Learned estimates of DFT results for materials that may not exist:

[ML-r2SCANh] Cu6TeSe2 (Pa-3): static k value = 16.8
[ML-DFT-r2SCAN] MnInAlS4 (I-4): static k value = 8.0
[ML-DFT-r2SCAN] SnZnTeO6 (P321): static k value = 12.3
[ML-DFT-r2SCAN] ScGaO3 (P-1): static k value = 12.1
[ML-DFT-r2SCAN] Zn2SiS4 (I-42m): static k value = 8.0
[ML-r2SCAN+U and HSE06] ZrNi2O5 (Pnnm): static k value = 13.7
[ML-DFT-r2SCAN] RbCa12Si4O26S2F (R-3m): static k value = 9.2
[ML-r2SCAN+rVV10] MgRb2Te2 (Cmc21): static k value = 7.4
[ML-r2SCAN+U and HSE06] Na2Zn(SeO4)2·2H2O (P-1): static k value = 7.4
[ML-r2SCAN+U and HSE06] Tl3SeS2I3O21 (P21): static k value = 12.0
[ML-DFT-r2SCAN] LiCl (P63/mmc): static k value = 9.6
[ML-DFT-r2SCAN] CdK2GeO4 (I-4): static k value = 8.2
[ML-r2SCAN and HSE06] Na2PbCuN6O12 (Fmmm): static k value = 10.7
[ML-DFT-r2SCAN] IrAgCaF6 (P-31c): static k value = 5.95
[ML-r2SCAN+U, with HSE06's ε∞] Zn3Na4Sb2O10 (P-1): static k value = 10.4
[ML-r2SCAN and r2SCAN+rVV10] SnPt2F8 (C2/m): static k value = 5.60
[ML-DFT-r2SCAN] BeZnSe2 (Pmc21): static k value = 8.5
[ML-DFT-r2SCAN] WBaN3 (C2): static k value = 17.4
[ML-r2SCAN and HSE06] Mg4Ga4Se5S5 (P21/c): static k value = 9.8
[ML-DFT-HSE06] HfThO4 (I41/amd): static k value = 17.1
[ML-DFT-r2SCAN] GaLa4C9N (P63mc): static k value = 20.2
[ML-DFT-r2SCAN] MnB2O4 (Pbcn): static k value = 7.6
[ML-r2SCAN and r2SCAN+rVV10] InAl5Na2K4Sb4P4 (C2/c): static k value = 13.0
[ML-r2SCANh] Zr5ZnCe2N10 (Cm): static k value = 54.4
[ML-DFT-r2SCAN] TaTi2GaO8 (P-3m1): static k value = 20.3
[ML-DFT-r2SCAN] Sr2O5S (Pc): static k value = 8.3
[ML-DFT-r2SCAN] Ba2TiMnO6 (Fm-3m): static k value = 62.2
[ML-r2SCANh] Ti2Hf4SiO14 (P-4m2): static k value = 26.1
[ML-r2SCAN and r2SCAN+rVV10] VAgRb2S4 (P3m1): static k value = 7.1
[ML-DFT-r2SCAN] YLu15O24 (C2): static k value = 12.4
[ML-r2SCAN and r2SCAN+rVV10] C2H5Li2NO6S (Pna21): static k value = 4.63
[ML-DFT-r2SCAN] InGaS3 (Ia-3): static k value = 12.2